At the ML-r2SCAN+U level, CoO4Ti in Imma shows an isochoric specific heat at 298 K of 0.618 J/(g K).

According to ML-r2SCAN+rVV10, cubic Al(111) on a trigonal CaCd2Sb2(0001) substrate has a shortest distance across of 2.78 Å.

According to ML-r2SCAN, Ir6Pt4Rh7 in Cm has a sunlight absorbed by an opaque piece of 18.0 %.

According to ML-r2SCAN, AuNNiSr2 in P4/mmm has an elastic constant (C66) of 23.9 GPa.

At the ML-r2SCAN level, Ni3Ti2 in Fdd2 shows a hydrostatic bulk modulus of 180 GPa.

According to ML-GW (G0W0@r2SCAN), B4O7Pd in Cmcm has an estimated least direct gap of 4.22 eV.

At the ML-r2SCAN+rVV10 level, rhombohedral Bi2Te3(0001) on a tetragonal CaMoO4(001) substrate shows a shortest distance across of 3.23 Å.

At the ML-r2SCAN shifted to the HSE06 gap level, NaCa3SbO6 in R-3c shows a refractive index at 589 nm of 1.83.

At the ML-r2SCAN+rVV10 level, Li2Ga2Te3Se in C2 shows a Poisson ratio of 0.292.

According to ML-r2SCAN+rVV10 shifted to the HSE06 gap, CuCdAlTe3 in Cm has an onset of direct absorption at 10 per μm of 2.73 eV.

At the ML-r2SCAN shifted to the HSE06 gap level, ClI5K6 in C2/m shows a direct absorption at 589 nm of 0.0 per μm.

According to ML-r2SCAN, GaO8Sr4V in Cmmm (T = 300 K) has a median free path (heat carriers) of 15.7 nm.